crystal & space group & theory & minimum unscreened plasma frequency [eV] \\
\hline
LaYNi₂Ga₂N₂ & #119 & ML-r2SCAN & 2.92 \\